About these data: all values are estimated by a machine-learned model of the named method and are neither calculated nor measured. Some random noise has been added.

Result for the Li-on-Ga substitution next to H at a site normally held by P in GaP (F-43m), ML-predicted HSE06 level, binding energy (separated minus paired, all defects neutral): 1.9 eV.
In this work, the defect binding energy (pair and separate parts all uncharged, positive means bound) for a pair of adjacent defects in CdTe comprising a single Cl atom replacing Te and La on the Cd sublattice at the ML-predicted HSE06 level is 0.32 eV.
In the case of a pair of adjacent defects in CdTe comprising a single N atom replacing Te and Sr substituting for Cd, the neutral complex binding energy from ML-predicted HSE06 is 0.9 eV.
Using ML-predicted HSE06, we find that the pairing energy (isolated neutral defects minus neutral pair, positive if bound) for the Ga_B substitutional defect directly beside Zn at a site normally held by B in bulk hexagonal BN is 0.5 eV.
Method: ML-predicted HSE06; property: pair binding strength (energy by which the neutral pair lies below its separate neutral constituents); structure: the nearest-neighbour configuration of O substituting for S and one H atom in place of a host S atom in monolayer MoS2; value: 0.23 eV.
The ML-predicted HSE06 prediction for the binding energy (separated minus paired, all defects neutral) of zinc-blende ZnSe containing Sn occupying one Zn site and the H_Se substitutional defect as nearest neighbours is 3.22 eV.
ML-predicted HSE06 binding energy (energy released when two neutral defects form a neutral pair) for one Co atom in an interstitial position paired with the O-on-P substitution at nearest-neighbour distance in InP (F-43m): 0.73 eV.
